Estimates, from a fitted model

Assume the ML-estimated enthalpy of formation of Sr$_2$Th$_3$ZnS$_3$O$_{18}$ is -2.81 eV/at..